Properties predicted by machine learning.

When Ta5As4 on c-BN(001) is calculated with ML-DFT-r2SCAN, the specific interfacial energy is 4.30 J/m2.
When β-Ga2O3(010) covered by LaSi is calculated with ML-DFT-r2SCAN, the specific interfacial energy is -1.99 J/m2.
When BeTe(001) covered by La2Sn5 is calculated with ML-DFT-r2SCAN, the specific interfacial energy is -0.40 J/m2.
We ran ML-DFT-r2SCAN on Cd2SeTe(001) covered by RhGa and found that its specific interfacial energy is 0.93 J/m2.